Estimates for ideal, clean interfaces

Nb3Si2(100) [P4/mbm] on PtTe(0001) [R-3m] by ML-predicted r2SCAN+rVV10 → ideal work of separation 2.1 J/m²
niobium monoxide (100) [Pm-3m] on silver gallium selenide (101) [I-42d] by ML-predicted r2SCAN+rVV10 (remark: this method failed a lab check: work of separation) → ideal work of separation 2.2 J/m²
film of silver(001) on wurtzite-type zinc oxide (11−20) by ML-predicted r2SCAN+rVV10 (remark: this method failed a lab check: a work of adhesion's change between two substrates) → ideal work of separation 1 J/m²
Ir3Ge7(110) [Im-3m] on CoGa(110) [Pm-3m] by ML-predicted r2SCAN+rVV10 → ideal work of separation 2.8 J/m²
copper zinc germanium selenide (101) [I-42m] on zinc germanium phosphide (101) [I-42d] by ML-predicted r2SCAN+rVV10 → ideal work of separation 0.9 J/m²
TiGa3(001) [I4/mmm] on zirconia(100) [P42/nmc] by ML-predicted r2SCAN+rVV10 (remark: this method failed a lab check: work of separation) → ideal work of separation 1.7 J/m²
ytterbium disilicide (10-11) [P6/mmm] on thulium(10-11) [P63/mmc] by ML-predicted r2SCAN+rVV10 → ideal work of separation 2.5 J/m²
titanium aluminide (101) [P4/mmm] on platinum monogermanide (001) [Pnma] by ML-predicted r2SCAN+rVV10 → ideal work of separation 2.8 J/m²
rhodium silicide (111) [P213] on RbLuO2(10-14) [R-3m] by ML-predicted r2SCAN+rVV10 (remark: this method failed a lab check: work of separation) → ideal work of separation 1.1 J/m²
I4/mmm Th2N2Te(101) on R-3m Bi2Se3(0001) by ML-predicted r2SCAN+rVV10 → ideal work of separation 0.6 J/m²
cobalt monosilicide (100) [P213] on zirconium trialuminide (001) [I4/mmm] by ML-predicted r2SCAN+rVV10 → ideal work of separation 3 J/m²
lanthanum tristannide (100) [Pm-3m] on gold(100) [Fm-3m] by ML-predicted r2SCAN+rVV10 → ideal work of separation 2.2 J/m²